Approximate values from a learned model for real and hypothetical materials

Compound & Space group & Method & Result \\
\hline
BaO (100) on K₂PdCl₄ (201) & - & ML-r2SCAN+rVV10 with HSE06 band edges & conduction offset (film less substrate) 2.01 eV \\
lithium chromium molybdenum oxide Li₂CrMo₂O₈ & R3̄ & ML-r2SCAN+U & largest atomic moment 2.48 μB \\